Surrogate-model predictions

At the ML-predicted r2SCAN+rVV10 level, P4/n SrBr2(110) on R-3m KDyS2(0001) shows an interface separation energy of 0.53 J/m^2.

At the ML-predicted r2SCAN+rVV10 level, Pnma NiSi(001) on P4/mmm MnGa(001) shows an interface separation energy of 3.66 J/m^2.

According to ML-predicted r2SCAN+rVV10, AuSn4(001) deposited on Ti2Se(010) has an interface separation energy of 2.02 J/m^2.

According to ML-predicted r2SCAN+rVV10, Y(0001) on SrMoO3(110) (cubic perovskite structure) (remark: this method has passed no lab check, and failed one on pairs that react) has a work of interfacial separation per unit area of 3 J/m^2.

According to ML-predicted r2SCAN+rVV10, nickel monoboride (111) deposited on sodium bromide (100) (remark: this method failed a lab check: work of separation) has an interface separation energy of 0.37 J/m^2.

According to ML-predicted r2SCAN+rVV10, manganese arsenide (10-10) deposited on dimolybdenum boride (101) has an interface separation energy of 2.9 J/m^2.

At the ML-predicted r2SCAN+rVV10 level, ScNiBi(110) deposited on lead sulfide (110) shows an interface separation energy of 1.83 J/m^2.

According to ML-predicted r2SCAN+rVV10, ruthenium dioxide (100) deposited on hafnium silicate (110) (remark: this method failed a lab check: work of separation) has an interface separation energy of 1.89 J/m^2.

At the ML-predicted r2SCAN+rVV10 level, Pm-3m ScRh3(110) on Cmcm HfGe2(010) shows an interface separation energy of 4.7 J/m^2.

According to ML-predicted r2SCAN+rVV10, Ir4Si5(001) deposited on nickel(111) has an interface separation energy of 3.94 J/m^2.

At the ML-predicted r2SCAN+rVV10 level, P-6m2 WC(10-11) on Pnma FeB(110) shows an interface separation energy of 4.18 J/m^2.

At the ML-predicted r2SCAN+rVV10 level, Fm-3m ErAs(100) on F-43m HfPdSn(100) (remark: this method failed a lab check: work of separation) shows an interface separation energy of 1.62 J/m^2.